Predictions of a model fitted to DFT (not first-principles results)

With ML-r2SCAN+rVV10, we obtain for Se₈S (space group P2/c) (temperature: 300) an isotopically pure average lattice thermal conductivity at 300 K (r2SCAN, BTE) of 0.81 W m⁻¹ K⁻¹.
Calculations on Mg₂Al₂Zn₃TeSe₇ (space group P2) (at 300 K) with ML-r2SCAN+rVV10 yield an isotopically pure lattice thermal conductivity of 8.0 W m⁻¹ K⁻¹.
With ML-r²SCAN, we obtain for VPd₃O₆ (space group Cmmm) (at 300 K) an isotopically pure lattice thermal conductivity of 27.1 W m⁻¹ K⁻¹.
With ML-r²SCAN, we obtain for Ag₈GaAl₇O₁₆ (space group P1) (at 300 K) an isotopically pure lattice thermal conductivity of 1.24 W m⁻¹ K⁻¹.
With ML-r²SCAN, we obtain for Ca₄TiN₄ (space group P1̄) an isotopically pure average lattice thermal conductivity at 300 K (r2SCAN, BTE) of 5.2 W m⁻¹ K⁻¹.
Calculations on Ba₄Sb₂O₉ (space group P6₃/mmc) (temperature: 300) with ML-r²SCAN yield an isotopically pure average lattice thermal conductivity at 300 K (r2SCAN, BTE) of 1.13 W m⁻¹ K⁻¹.
With ML-r²SCAN, we obtain for CsInMoO₄BrCl (space group P1̄) an isotopically pure average lattice thermal conductivity at 300 K (r2SCAN, BTE) of 0.52 W m⁻¹ K⁻¹.
Calculations on Mg2Zn3Te5 (space group Cmc21) (temperature: 300) with ML-r²SCAN yield an isotopically pure average lattice thermal conductivity at 300 K (r2SCAN, BTE) of 8.8 W m⁻¹ K⁻¹.
With ML-r²SCAN, we obtain for BiBS₃ (space group P1) an isotopically pure average lattice thermal conductivity at 300 K (r2SCAN, BTE) of 1.19 W m⁻¹ K⁻¹.
Calculations on VBi₅SbSe₁₀ (space group C2/m) with ML-r²SCAN yield an isotopically pure average lattice thermal conductivity at 300 K (r2SCAN, BTE) of 1.01 W m⁻¹ K⁻¹.
With ML-r²SCAN, we obtain for BaZnOTe (space group P3m1) (temperature: 300) an isotopically pure average lattice thermal conductivity at 300 K (r2SCAN, BTE) of 3.5 W m⁻¹ K⁻¹.
With ML-r²SCAN, we obtain for Pb₂PoTe (space group I4₁/amd) (at 300 K) an isotopically pure lattice thermal conductivity of 1.21 W m⁻¹ K⁻¹.
Calculations on Be3Ir2Rh4S12 (space group Fd-3m) (at 300 K) with ML-r²SCAN yield an isotopically pure lattice thermal conductivity of 22.1 W m⁻¹ K⁻¹.
Calculations on Si2Se3S (space group C2) (at 300 K) with ML-r2SCAN+rVV10 yield an isotopically pure lattice thermal conductivity of 7.4 W m⁻¹ K⁻¹.
Calculations on ZnZrN₂ (space group Pna2₁) with ML-r²SCAN yield an isotopically pure average lattice thermal conductivity at 300 K (r2SCAN, BTE) of 14.8 W m⁻¹ K⁻¹.
Calculations on Tm2Ge2O7 (space group P-1) (temperature: 300) with ML-r²SCAN yield an isotopically pure average lattice thermal conductivity at 300 K (r2SCAN, BTE) of 2.15 W m⁻¹ K⁻¹.